Crystal	Symmetry	Method	Phonon-limited resistivity at 300 K [μΩ cm]
MoNiAs₄	P6/mmm	ML-DFT-r2SCAN	46.3
Ni₆Fe₅Ga	Cmmm	ML-DFT-PBEsol	4.09
NiBaH₃	Pm-3m	ML-DFT-PBEsol	7.5
Cu₂Sc₆O	P2₁/c	ML-DFT-PBEsol	196
In₃AgLa₆	P2₁/m	ML-DFT-r2SCAN	253
RhBiNb₁₅Ra₆O₃₁	P4/nmm	ML-DFT-r2SCAN	42.1
Al₃Mo	P-6m2	ML-DFT-r2SCAN	18.7
Nb₄C₃Sb₂	P-3m1	ML-PBEsol with spin–orbit coupling	31.9